{"formula": "Rh₂Ir₉Ti₆Sm₃Li₃", "sg": "P4̄m2", "xc": "ML-r2SCAN", "rigidity modulus [GPa]": 70}
{"formula": "Mg₂(CH₂O₂N)(LaO₃)", "sg": "Ama2", "case": "(100) facet", "xc": "ML-r2SCAN+rVV10", "γ_surf [J m⁻²]": 0.7}
{"formula": "ScNiGa₂/InGaP₂(110) stack", "xc": "ML-r2SCAN", "specific interfacial energy [J m⁻²]": 0.4}
{"formula": "Ni₃SeS", "sg": "R3", "xc": "ML-r2SCAN", "rigidity modulus [GPa]": 52}
{"formula": "AuCu/ZnTe(001) stack", "xc": "ML-r2SCAN with HSE06 band edges", "remark": "this method failed a lab check", "Φ_Bn [eV]": 1.2}
{"formula": "NbTe₂(201̄) [C2/m] contact to Ba₃GeO(010) [Pnma]", "xc": "ML-r2SCAN+rVV10 with HSE06 band edges", "remark": "this method failed a lab check", "Φ_Bn [eV]": 0.6}
{"formula": "TcPdTeIn", "sg": "P4/m", "xc": "ML-r2SCAN", "Drude plasma energy ħΩ_p [eV]": 2.1}
{"formula": "TeHfSiOx glass (Te:Hf:Si = 65:30:5)", "xc": "ML-r2SCAN+rVV10", "remark": "a learned potential made the glass", "Young's modulus [GPa]": 59}
{"formula": "Rh₃Pt₂Ir₉C₁₀", "sg": "P2/m", "xc": "ML-r2SCAN", "Drude plasma energy ħΩ_p [eV]": 4.9}
{"formula": "ordered K₀.₅Li₀.₅Te", "sg": "Pnma", "case": "vacancy-mediated tellurium self-diffusion, path: the easiest", "xc": "ML-HSE06 on a learned potential's paths", "migration energy ΔE_m [eV]": 0.5}
{"formula": "Pd₂Ca₃Sb₇", "sg": "R3̄m", "xc": "ML-r2SCAN", "Drude plasma energy ħΩ_p [eV]": 3.9}
{"formula": "Mn₃Au on an a-SiO₂ substrate", "xc": "ML-r2SCAN", "remark": "a learned potential made the glass; this method failed a lab check", "effective work function (EWF) [eV]": 4.4}